Lu$_3$Mg$_3$PO$_{10}$ in P2/c, no. 13, lutetium antisite on the phosphorus site, optimal growth conditions for forming the defect | ML-r2SCAN with HSE06 band edges (remark: further charges may be stable) | formation energy with Fermi level in mid gap 1.7 eV
R-3 BaSnF6(11-20) on Cmcm SnSe(010) | ML-r2SCAN+rVV10 with HSE06 band edges | valence offset (film less substrate) -6.7 eV
Rb$_2$Be$_3$O$_4$(123) surface in Ibam | ML-r2SCAN | surface energy 0.6 J/m2
Ti$_4$Hf$_8$Au$_3$ in I4/mmm | ML-r2SCAN | bulk modulus 126 GPa
a-GaTe (atomic ratio Ga:Te = 25:75) | ML-r2SCAN+D3 (remark: a learned potential made the glass) | formation energy -0.1 eV/atom
Ti$_3$Ir contact to ZnO (000$\bar{1}$) | ML-r2SCAN | interface energy -4.3 J/m²
BaPdPtPbO$_6$ in P2$_1$/m | ML-HSE06 | electronic permittivity 5.9
Yb$_3$Ni$_4$Ge$_{13}$ in P4/mmm | ML-r2SCAN | predicted band gap 0.0 eV
P2Si3As in R-3m, temperature: 300 | ML-r2SCAN+D4 | mean lattice thermal conductivity with one isotope of each element at 300 K by the Boltzmann equation in r2SCAN 49 W/(m K)
KSr3SiSe3 in P-1 | ML-r2SCAN | predicted band gap 1.7 eV
ZnInAlO$_4$(001) surface in P2/m | ML-PBEsol | surface energy 0.5 J/m2
Mg$_2$Al$_3$MoS$_8$ in R$\bar{3}$m | ML-r2SCAN | hole mass 4 m_e
PdSn4S3 in Pm | ML-HSE06 | predicted band gap 0.0 eV
CaAg$_2$Sn in Pmmn | ML-r2SCAN | formation energy -0.3 eV/atom
GaAs/AlAs$_{1-x}$Sb$_x$ (x = 0.375) heterostructure, strained to GaAs (001) | ML-HSE06 + spin-orbit coupling (remark: this method failed a lab check) | electron barrier from the first layer into the second 0.0 eV
In$_{0.3125}$Al$_{0.4375}$Ga$_{0.25}$As/AlAs$_{1-x}$P$_x$ (x = 0.25) heterostructure, strained to GaAs (001) | ML-HSE06 + spin-orbit coupling (remark: this method failed a lab check) | electron barrier from the first layer into the second -0.1 eV
cubic CdSe (110) on trigonal CaMg$_2$Bi$_2$ (10$\bar{1}$1) | ML-r2SCAN+rVV10 (remark: this method failed a lab check) | work of separation 0.6 J/m²
YAlO$_4$ in I4$_1$/amd | ML-r2SCAN+U | hole mass 2.3 m_e
K$_3$SrPu$_2$O$_9$(001) surface in Cm, from the bulk band edges | ML-HSE06 | ionization potential 4.7 eV
AsEuSb3Sc2 in P-3m1, trigonal | ML-HSE06 | predicted band gap 0.0 eV
amorphous SiO2/HfO2 with an oxide layer of 50% Mg and 50% V, at 10.9×10¹⁴ cations/cm² | ML-r2SCAN (remark: a learned potential made the glass; this method failed a lab check; the HfO2 is largely crystalline) | threshold shift -0.20 V
CaPrNi$_2$O$_6$(010) surface in Pmn2$_1$ | ML-r2SCAN | work function 6.1 eV
CrVTeO$_6$ in P$\bar{3}$1c | ML-r2SCAN+U | hole mass 5 m_e
AlAs$_{1-x}$Sb$_x$ (x = 0.125)/Al$_x$Ga$_{1-x}$As (x = 0.4375) heterostructure, strained to GaAs (110) | ML-HSE06 + spin-orbit coupling (remark: this method failed a lab check) | hole barrier from the first layer into the second 0.0 eV